As4La3Mn4 (Immm); ML-r2SCAN; ħω_p,min: 1.26 eV
GaORh (P-62m); ML-r2SCAN; elastic modulus c44: 54.6 GPa
In2Se5 (C2/m), vanadium on the selenium site; ML-r²SCAN+rVV10, against HSE06's band edges; ionisation energy of the defect's deepest level with respect to the closer band edge: 0.61 eV
BaCd2Cs2O4 (C2/m); ML-r²SCAN shifted to the HSE06 gap; RI (long-wavelength limit): 1.92
AgRu2Zr3 (P4/mmm); ML-r2SCAN; Young's modulus: 156 GPa
Al16Co3Hf4 (P4/mmm); ML-r2SCAN; spin-orbit-corrected cohesive energy E_coh: 4.58 eV atom⁻¹
CaFInS2 (P4/nmm); ML-r²SCAN shifted to the HSE06 gap; long-wavelength birefringence: 0.182
DyGeNaO4 (Pnma); ML-r2SCAN; vib. free energy (200 K): 51.9 meV per atom
CrGeMnRu (F-43m); ML-r2SCAN; estimated energy gap including spin-orbit interaction: 0.00 eV
BeFeO8Si2Zn2 (C2/c); ML-r²SCAN+U and HSE06; electronic zero-frequency reflectivity R(0): 0.073
AgSiTe7Y3 (Pccm); ML-r²SCAN+rVV10; equivalent Debye temperature for the first phonon frequency moment: 233 K
P13Sb6Ti81 metallic glass; ML-r²SCAN+rVV10 (remark: a learned potential made the glass); average coordination number Z: 11.7